Q: What does ML-r2SCAN give for LaScNi4Ga2 [P-6m2]?
A: The shear modulus is 39 GPa.

Q: What does ML-r2SCAN give for an isolated Hf solute atom in β-Ti?
A: The heat of solution from its element is 0.3 eV.

Task: estimate the ML-r2SCAN with HSE06 band edges result for Se on S's site in Cu2Ga2TeS3 [C2] (in the growth that favours it most) (remark: further charges may be stable).
Answer: formation energy with Fermi level in mid gap 0.0 eV

Q: What does ML-HSE06 + SOC give for the InAs1−xPx (x = 0.1875)/InAs heterojunction on InAs0.75P0.25(001) (remark: this method failed a lab check)?
A: The electron barrier from the first layer into the second is -0.1 eV.

Task: estimate the ML-r2SCAN+rVV10 with HSE06 band edges result for Pnma MoO3(100) on F-43m BeSe(110).
Answer: valence offset (film less substrate) -2.7 eV

Q: What does ML-r2SCAN give for InAg4F7 [P-1, triclinic]?
A: The estimated band gap is 0.7 eV.

Task: estimate the ML-r2SCAN result for a (114)-oriented Ti7HfMg8O24 surface [I4/m, tetragonal].
Answer: surface energy 1.2 J/m²

Q: What does ML-HSE06 give for SnZn2SiN4 [I-4, tetragonal]?
A: The estimated band gap is 2.7 eV.

Task: estimate the ML-r2SCAN+rVV10 result for the Pnma LaCrO3(001)/P21/c Pt5Se4(001) interface (remark: this method failed a lab check).
Answer: work of separation 1.1 J/m²

Q: What does ML-HSE06 give for a (101)-oriented PbFe2P2O7F2 surface [Pmmn, orthorhombic] (from the bulk band edges)?
A: The ionization potential is 6.0 eV.

Task: estimate the ML-PBEsol+U result for Sr2SF2 [P-3m1, trigonal] (remark: without LO-TO splitting).
Answer: highest zone-center phonon frequency 289 cm⁻¹

Task: estimate the ML-r2SCAN result for amorphous iron-cobalt-silicon-phosphorus (49 at.% Fe, 14 at.% Co, 13 at.% Si and 24 at.% P) (remark: a learned potential made the glass).
Answer: density 6.7 g/cm³

Task: estimate the ML-HSE06 + SOC result for In0.125Ga0.875As0.0625Sb0.9375/GaSb on InP(001) (remark: this method failed a lab check).
Answer: electron barrier from the first layer into the second 0.1 eV

Q: What does ML-r2SCAN+rVV10 give for amorphous Hf60Mo36H4 at 2.200 g/cm³ (remark: a learned potential made the glass)?
A: The Young's modulus is 104 GPa.

Task: estimate the ML-r2SCAN+rVV10 with HSE06 band edges result for monolayer ZrNCl on ZrC(100) (remark: this method failed a lab check).
Answer: electron barrier 0.1 eV

Task: estimate the ML-r2SCAN result for glassy tantalum-selenium-sulfur (17 at.% Ta, 54 at.% Se and 29 at.% S) (remark: a learned potential made the glass).
Answer: static dielectric constant 11